Learned estimates of DFT results for real and hypothetical materials (not simulated directly)

We ran ML-r2SCAN with HSE06 band edges on As(O) in La2Se3O9 [Pnma] (remark: further charges may be stable) and found that its transition level above valence band (0/-1) is 2.69 eV. We ran ML-DD-RSH-CAM on In(Cd) in magnesium cadmium telluride (MgCd3Te4) [P-43m] (remark: further charges may be stable) and found that its transition level above valence band (0/-1) is 2.35 eV.